Neural-network predictions for real and hypothetical materials (not first-principles results):

TaNbIr6 (Pm, no. 6) / ML-r²SCAN / sunlight absorbed by an opaque piece: 42 %
double perovskite Sr2InTaO6, 300 K / ML-r²SCAN / tunnelling percent of conductivity: 12
AgMn4Se8 (F-43m) / ML-r²SCAN / magnetic moment: 1.04 μB per atom
BaCu4PtO(PO4)4 (P4212) / ML-r2SCAN shifted to the HSE06 gap / Abbe number: 23
gadolinium titanium niobate (GdTiNbO6) (P2_1/c, no. 14) / ML-HSE06 / magnetisation: 0.00 T
BaCd(CO3)2 (R-3c, no. 167), hydrogen interstitial defect (H_i), growth conditions giving the lowest defect formation energy / ML-r2SCAN with HSE06 band edges (remark: further charges may be stable) / formation energy with Fermi level at valence band top (charge +1): -1.3 eV
YCuO3 (Pnma) / ML-r²SCAN / refractive index: 3.1
CdGaCoO4 (Imma) / ML-r2SCAN+U / hole density of states mass: 6 m_e